{"formula": "bismuth gallium oxide (Bi₂₅GaO₃₉)", "sg": "P1", "case": "substitutional carbon impurity at the oxygen site (C_O)", "xc": "ML-HSE", "remark": "further charges may be stable", "(+1/0) level relative to the valence band maximum [eV]": 2.13}
{"formula": "zirconium ruthenium oxide (ZrRuO₄)", "sg": "P4/nbm", "case": "substitutional fluorine impurity at the oxygen site (F_O)", "xc": "ML-HSE", "remark": "further charges may be stable", "(+1/0) level relative to the valence band maximum [eV]": 1.53}
{"formula": "GaInP2", "sg": "R3m", "case": "interstitial P", "xc": "ML-r²SCAN with HSE06 band edges", "remark": "further charges may be stable", "(+1/0) level relative to the valence band maximum [eV]": 0.66}
{"formula": "ordered Mg₀.₅Hg₀.₂₅Cd₀.₂₅S", "sg": "I4̄2m", "case": "substitutional calcium impurity at the mercury site (Ca_Hg)", "xc": "ML-r²SCAN with HSE06 band edges", "remark": "further charges may be stable", "(+1/0) level relative to the valence band maximum [eV]": 0.14}
{"formula": "MgGeO₃", "sg": "R3̄", "case": "germanium-on-magnesium antisite (Ge_Mg)", "xc": "ML-r²SCAN with HSE06 band edges", "remark": "further charges may be stable", "(+1/0) level relative to the valence band maximum [eV]": 4.03}
{"formula": "stannite-type SnZnCu₂S₄", "case": "substitutional aluminum impurity at the zinc site (Al_Zn)", "xc": "ML-r²SCAN with HSE06 band edges", "remark": "further charges may be stable", "(+1/0) level relative to the valence band maximum [eV]": 1.11}
{"formula": "magnesium tantalum nitride (Mg₂TaN₃)", "sg": "Cmc2₁", "case": "nitrogen interstitial (Nᵢ)", "xc": "ML-r²SCAN with HSE06 band edges", "remark": "further charges may be stable", "(+1/0) level relative to the valence band maximum [eV]": 1.15}
{"formula": "Cd₂OSe", "sg": "I4̄2d", "case": "substitutional bromine impurity at the selenium site (Br_Se)", "xc": "ML-HSE", "remark": "further charges may be stable", "(+1/0) level relative to the valence band maximum [eV]": 0.83}
{"formula": "Cs₂Te₂P₂W₃Se₈", "sg": "Cmmm", "case": "selenium vacancy (V_Se)", "xc": "ML-HSE", "remark": "further charges may be stable", "(+1/0) level relative to the valence band maximum [eV]": 0.29}
{"formula": "strontium silicide (Sr₂Si)", "sg": "Pnma", "case": "substitutional phosphorus impurity at the silicon site (P_Si)", "xc": "ML-r²SCAN with HSE06 band edges", "remark": "further charges may be stable", "(+1/0) level relative to the valence band maximum [eV]": 0.80}
{"formula": "yttrium oxide (Y₂O₃)", "sg": "Ia3̄", "case": "substitutional fluorine impurity at the oxygen site (F_O)", "xc": "ML-DD-RSH-CAM", "remark": "further charges may be stable", "(+1/0) level relative to the valence band maximum [eV]": 6.28}
{"formula": "silver mercury aluminum sulfide (AgHg₂AlS₄)", "sg": "I4̄2m", "case": "substitutional strontium impurity at the silver site (Sr_Ag)", "xc": "ML-HSE", "remark": "further charges may be stable", "(+1/0) level relative to the valence band maximum [eV]": 1.55}
{"formula": "SrBi2O4", "sg": "P42/mbc", "case": "interstitial H", "xc": "ML-DD-RSH-CAM", "remark": "further charges may be stable", "(+1/0) level relative to the valence band maximum [eV]": 3.87}
{"formula": "YAl3C3", "sg": "P63/mmc", "case": "Bi on C's site", "xc": "ML-r²SCAN with HSE06 band edges", "remark": "further charges may be stable", "(+1/0) level relative to the valence band maximum [eV]": 0.63}
{"formula": "ordered CdTe₀.₈₇₅Se₀.₁₂₅", "sg": "F4̄3m", "case": "substitutional palladium impurity at the cadmium site (Pd_Cd)", "xc": "ML-r²SCAN+rVV10 with HSE06 band edges", "remark": "further charges may be stable", "(+1/0) level relative to the valence band maximum [eV]": 0.12}
{"formula": "zinc indium gallium oxide (Zn₃InGaO₆)", "sg": "R3m", "case": "substitutional tin impurity at the indium site (Sn_In)", "xc": "ML-DD-RSH-CAM", "remark": "further charges may be stable", "(+1/0) level relative to the valence band maximum [eV]": 4.18}
{"formula": "ordered BeTe₀.₆Se₀.₄", "sg": "I4̄m2", "case": "substitutional niobium impurity at the tellurium site (Nb_Te)", "xc": "ML-r²SCAN with HSE06 band edges", "remark": "further charges may be stable", "(+1/0) level relative to the valence band maximum [eV]": 0.68}
{"formula": "calcium selenide (CaSe)", "sg": "Fm3̄m", "case": "substitutional silver impurity at the selenium site (Ag_Se)", "xc": "ML-HSE", "remark": "further charges may be stable", "(+1/0) level relative to the valence band maximum [eV]": 1.85}
{"formula": "CuInSe2", "sg": "I-42d", "case": "interstitial Li", "xc": "ML-HSE", "remark": "further charges may be stable", "(+1/0) level relative to the valence band maximum [eV]": 0.78}
{"formula": "barium yttrium copper sulfide (BaYCuS₃)", "sg": "P2₁/m", "case": "substitutional lanthanum impurity at the barium site (La_Ba)", "xc": "ML-HSE", "remark": "further charges may be stable", "(+1/0) level relative to the valence band maximum [eV]": 1.68}
{"formula": "barium zirconium nitride (BaZrN₂)", "sg": "P4/nmm", "case": "nitrogen vacancy (V_N)", "xc": "ML-HSE", "remark": "further charges may be stable", "(+1/0) level relative to the valence band maximum [eV]": 2.11}
{"formula": "barium bismuth fluoride (Ba₂BiF)", "sg": "P2₁/c", "case": "bismuth vacancy (V_Bi)", "xc": "ML-r²SCAN+rVV10 with HSE06 band edges", "remark": "further charges may be stable", "(+1/0) level relative to the valence band maximum [eV]": 1.35}
{"formula": "Au3LaO6", "sg": "P-1", "case": "Dy on La's site", "xc": "ML-DD-RSH-CAM", "remark": "further charges may be stable; 4f levels left out", "(+1/0) level relative to the valence band maximum [eV]": 0.66}
{"formula": "ZnTiAsP", "sg": "Cc", "case": "V on Ti's site", "xc": "ML-r²SCAN with HSE06 band edges", "remark": "further charges may be stable", "(+1/0) level relative to the valence band maximum [eV]": 0.36}
{"formula": "Be2Sn2As3P", "sg": "C2", "case": "Ga on Be's site", "xc": "ML-r²SCAN with HSE06 band edges", "remark": "further charges may be stable", "(+1/0) level relative to the valence band maximum [eV]": 1.31}
{"formula": "LaSrAsSe", "sg": "R3m", "case": "substitutional bromine impurity at the selenium site (Br_Se)", "xc": "ML-r²SCAN+rVV10 with HSE06 band edges", "remark": "further charges may be stable", "(+1/0) level relative to the valence band maximum [eV]": 1.32}
{"formula": "aluminum sulfide (Al₂S₃)", "sg": "I4₁/amd", "case": "substitutional titanium impurity at the aluminum site (Ti_Al)", "xc": "ML-DD-RSH-CAM", "remark": "further charges may be stable", "(+1/0) level relative to the valence band maximum [eV]": 1.00}
{"formula": "InNbO4", "sg": "Cmcm", "case": "O vacancy", "xc": "ML-r²SCAN with HSE06 band edges", "remark": "further charges may be stable", "(+1/0) level relative to the valence band maximum [eV]": 3.05}
{"formula": "Ca₆K₂P₃Se₂F₁₅", "sg": "R3̄m", "case": "fluorine-on-phosphorus antisite (F_P)", "xc": "ML-r²SCAN with HSE06 band edges", "remark": "further charges may be stable", "(+1/0) level relative to the valence band maximum [eV]": 0.59}
{"formula": "bismuth selenide (Bi₂Se₃)", "sg": "R3̄m", "case": "substitutional vanadium impurity at the bismuth site", "xc": "ML-HSE", "remark": "further charges may be stable", "(+1/0) level relative to the valence band maximum [eV]": 0.01}
{"formula": "Mg₃Si₂GeSe₆S₃", "sg": "C2/m", "case": "sulfur-on-germanium antisite (S_Ge)", "xc": "ML-r²SCAN+rVV10 with HSE06 band edges", "remark": "further charges may be stable", "(+1/0) level relative to the valence band maximum [eV]": 0.72}
{"formula": "Al8SbAs7", "sg": "F-43m", "case": "O on Sb's site", "xc": "ML-HSE", "remark": "further charges may be stable", "(+1/0) level relative to the valence band maximum [eV]": 1.26}